Neural-network predictions for materials that may not exist

crystal  space group  theory  remark  result
orthorhombic Ga₈Au₃Pt₃  Immm  ML-r²SCAN  -  R at λ = 450 nm 59.3 %
tetragonal Ni₄Ti₃Sb₄  I4̄2m  ML-r²SCAN  -  Pugh ratio (K/G) 1.81
Mg2GeS4  I-42m  ML-r²SCAN  -  vib. free energy (600 K) -110 meV atom⁻¹
La2Lu2Pt3Au  P42/mnm  ML-r²SCAN  -  absorption cross section per particle volume (C_abs/V) for a small sphere immersed in water, 400 to 700 nm 21.9 μm²/μm³
monoclinic ZrTe₂O₆  P2₁/c  ML-r²SCAN  -  highest polar LO phonon frequency 861 cm^-1
monoclinic Ga₄Cu₂La₃  C2/m  ML-r²SCAN  -  V/N 22.6 Å3/atom
orthorhombic AuBa₄Te₃  Cmmm  ML-r²SCAN+rVV10  -  L* 49.3
NaNdPb14Cl4F28  Pm  ML-HSE06  4f levels left out  predicted energy gap including spin-orbit interaction 4.61 eV